Surrogate-model predictions

low quartz (SiO2), complex of an iron-on-silicon substitution and a missing silicon atom; surrogate HSE06; Eb (positive if bound) for Fe_Si• + v_Si× + h⁺ → (Fe_Si–v_Si)•• 2.15 eV
4H-SiC (P6_3mc), complex of a fluorine-on-carbon substitution and a fluorine-on-silicon substitution; ML-predicted HSE06; Eb (positive if bound) for EF at the VBM 0.32 eV
2H-WSe2, complex of a strontium-on-tungsten substitution and a tantalum-on-tungsten substitution; ML-HSE06; Eb (positive if bound) for Sr_W• + Ta_W′ + h⁺ → (Sr_W–Ta_W)• 0.74 eV
zincblende SiGe, complex of nitrogen in an interstitial position and nitrogen in an interstitial position, ordered alloy phase; ML-estimated HSE06; Eb (positive if bound) for N_i× + N_i× → (N_i–N_i)× 2.3 eV
Cu2O (Pn-3m), P on Cu's site next to a vacancy of Cu; ML-HSE06; Eb (positive if bound) for EF at midgap 1.07 eV
diamond cubic Si (Fd-3m), Ti on Si's site next to interstitial vanadium (V, which isn't a vacancy); surrogate HSE06; Eb (positive if bound) for Ti_Si× + vanadium_i•• → (Ti_Si–vanadium_i)•• 0.43 eV
AlN, complex of a tungsten-on-aluminum substitution and a tungsten-on-aluminum substitution; ML-predicted HSE06; Eb (positive if bound) for W_Al•• + W_Al••• → (W_Al–W_Al)••••• -2.52 eV
cubic Sc2O3, complex of a strontium-on-scandium substitution and a zirconium-on-scandium substitution; ML-estimated HSE06; Eb (positive if bound) for Sr_Sc× + Zr_Sc• → (Sr_Sc–Zr_Sc)• 0.1 eV
orthorhombic HfO2 (Pca2_1), complex of a beryllium-on-hafnium substitution and a rhenium-on-hafnium substitution; ML-predicted HSE06; Eb (positive if bound) for Be_Hf′′ + Re_Hf• → (Be_Hf–Re_Hf)′ 0.61 eV
orthorhombic Si2N2O (Cmc2_1), complex of a gallium-on-nitrogen substitution and a missing oxygen atom; ML-predicted HSE06; Eb (positive if bound) for Ga_N• + v_O× → (Ga_N–v_O)• 1.35 eV
theta-Al2O3, complex of an yttrium-on-aluminum substitution and a missing aluminum atom; ML-estimated HSE06; Eb (positive if bound) for Y_Al× + v_Al′′′ → (Y_Al–v_Al)′′′ 0.45 eV
ZnSe, complex of a potassium-on-zinc substitution and a missing zinc atom; ML-predicted HSE06; Eb (positive if bound) for neutral pair from neutral constituents 1.35 eV
zincblende BN, complex of an arsenic-on-nitrogen substitution and cobalt in an interstitial position; ML-estimated HSE06; Eb (positive if bound) for As_N× + Co_i•• → (As_N–Co_i)•• 0.43 eV
rutile SnO2 (P4_2/mnm), complex of a cadmium-on-tin substitution and iron in an interstitial position; ML-estimated HSE06; Eb (positive if bound) for neutral pair from neutral constituents 5.02 eV
monoclinic ZrHfO4 (Pc), complex of an aluminum-on-hafnium substitution and an iron-on-hafnium substitution, ordered alloy phase; ML-predicted HSE06; Eb (positive if bound) for Al_Hf× + Fe_Hf• → (Al_Hf–Fe_Hf)• 0.5 eV
β-Si3N4, complex of a missing nitrogen atom and potassium in an interstitial position; ML-HSE06; Eb (positive if bound) for EF at midgap 1.99 eV
baddeleyite (ZrO2), complex of a gallium-on-zirconium substitution and a tungsten-on-zirconium substitution; ML-estimated HSE06; Eb (positive if bound) for Ga_Zr• + W_Zr•• → (Ga_Zr–W_Zr)••• 0.05 eV
wurtzite GaN (P63mc), Mg on Ga's site next to interstitial Mn; ML-predicted HSE06; Eb (positive if bound) for Mg_Ga′ + Mn_i••• → (Mg_Ga–Mn_i)•• 2.09 eV
hexagonal La2O3 (P-3m1), complex of an indium-on-lanthanum substitution and a zirconium-on-lanthanum substitution; estimated HSE06; Eb (positive if bound) for In_La′′ + Zr_La′ → (In_La–Zr_La)′′′ 0.2 eV
GaAs, complex of a boron-on-gallium substitution and potassium in an interstitial position; ML-estimated HSE06; Eb (positive if bound) for EF at the VBM -0.06 eV
cubic CaF2 (Fm-3m), complex of an iodine-on-fluorine substitution and a missing calcium atom; ML-estimated HSE06; Eb (positive if bound) for neutral pair from neutral constituents 5.26 eV
tetragonal ZrSiO4 (I4_1/amd), complex of an arsenic-on-zirconium substitution and lithium in an interstitial position; surrogate HSE06; Eb (positive if bound) for As_Zr• + Li_i• → (As_Zr–Li_i)•• 0.05 eV
C (Fd-3m), interstitial Fe next to interstitial Fe; ML-HSE06; Eb (positive if bound) for neutral pair from neutral constituents 1.87 eV
cubic In2O3, complex of a zinc-on-indium substitution and copper in an interstitial position; ML-HSE06; Eb (positive if bound) for EF at midgap 1.54 eV
monoclinic ZnGaInO4 (P2/m), complex of a phosphorus-on-indium substitution and a titanium-on-gallium substitution, ordered alloy phase; ML-HSE06; Eb (positive if bound) for P_In× + Ti_Ga• → (P_In–Ti_Ga)• 0.26 eV
InP, complex of a barium-on-indium substitution and a scandium-on-indium substitution; estimated HSE06; Eb (positive if bound) for EF at the VBM 0.16 eV
beta-Ga2O3 (C2/m), complex of a molybdenum-on-gallium substitution and a missing oxygen atom; estimated HSE06; Eb (positive if bound) for Mo_Ga× + v_O× → (Mo_Ga–v_O)× 0.4 eV
GaSb, complex of a tin-on-gallium substitution and a tellurium-on-antimony substitution; ML-predicted HSE06; Eb (positive if bound) for EF at the CBM 0.14 eV
AlAs, complex of an iron-on-aluminum substitution and a missing arsenic atom; ML-estimated HSE06; Eb (positive if bound) for Fe_Al′ + v_As′ → (Fe_Al–v_As)′′ 0.61 eV
alpha-SnO, complex of a silicon-on-tin substitution and copper in an interstitial position; surrogate HSE06; Eb (positive if bound) for EF at midgap 0.31 eV
CuAu-type GaInAs2, complex of an yttrium-on-indium substitution and hydrogen in an interstitial position, ordered alloy phase; estimated HSE06; Eb (positive if bound) for Y_In× + H_i• → (Y_In–H_i)• 0.17 eV
ZnO, complex of a lithium-on-zinc substitution and a native zinc interstitial; surrogate HSE06; Eb (positive if bound) for Li_Zn′ + Zn_i•• → (Li_Zn–Zn_i)• 2.31 eV